Machine-learning estimates, not calculations

formula	case	method	remark	(+5/+3) level measured from the valence band maximum [eV]
rutile GeO2	As_Ge substitution next to Te at an O site	estimated HSE06	shallow levels aren't counted	0.16